These calculated values have been blurred a little, so none is exact.

The approximate DFT-r2SCAN unrelaxed work of separation for a film of crystalline Ta₃MoN₄ on a-Al₂O₃, with 4.5 O/nm² at the interface (remark: a learned potential made the glass) is 3.5 J/m².
Within approximate DFT-r2SCAN, the unrelaxed work of separation for a film of crystalline Ir on a-ZrO₂, with 4.5 O/nm² at the interface (remark: a learned potential made the glass) comes to 2.02 J/m².
Method: approximate r2SCAN+rVV10; property: unrelaxed work of separation; structure: monolayer WSSe (S side down) on V(110); value: about 1.91 J/m².
The value we adopt for the approximate DFT-r2SCAN unrelaxed work of separation of a film of MoTi on a-HfO₂ (remark: a learned potential made the glass) is 3.7 J/m².
Our approximate DFT-r2SCAN estimate of the unrelaxed work of separation for a film of RuV on a-SiO₂ (remark: a learned potential made the glass) is 1.83 J/m².
